Estimates, from a fitted model

Table. ML-estimated enthalpy of formation [eV/atom].
WRh$_{2}$O$_{6}$: -1.5
InCl$_{3}$: -1.4
Al$_{3}$Er$_{2}$: -0.52
NiLa: -0.27
OsCaF$_{6}$ (P-1): -2.7
Zn$_{13}$Nd (Fm-3c): -0.21
OsSn: 0.06
GaAl$_{2}$: -0.04
NaRbF$_{2}$: -2.9
Sm$_{3}$SiS$_{6}$Br: -1.9
Zr2CdFe2O8: -2.6
BrCl$_{2}$Rb (Pnma): -1.2
LaS$_{5}$: -1.1
Co$_{2}$CBr$_{9}$: -0.41
PdMo$_{6}$Y$_{6}$O$_{23}$: -2.8
PdCo$_{5}$: -0.01
Nd$_{2}$Se$_{3}$O$_{12}$: -1.8
Cd$_{2}$N$_{6}$: 0.53
HgP: -0.02
MgH8F2O4: -1.6
AgI$_{0.94}$Cl$_{0.06}$F$_{2}$: -1.0
Pd$_{3}$Zr$_{5}$: -0.53
Ca$_{2}$PHO$_{5}$: -2.9
Li2As6Pd: -0.37